| Formula | Functional | Remark | Result |
|---|---|---|---|
| amorphous Si85Mg15 oxynitride with 6% N | ML-HSE06 | a learned potential made the glass | estimated gap with tail states 5.15 eV |
| amorphous Ge53As47 | ML-HSE06 | a learned potential made the glass | estimated gap without tail states 1.57 eV |
| amorphous Si90Ti10 oxynitride with 12% N | ML-HSE06 | a learned potential made the glass | estimated gap with tail states 3.69 eV |
| a-GeO1.687N0.209 | ML-r2SCAN | a learned potential made the glass | estimated gap with tail states 3.00 eV |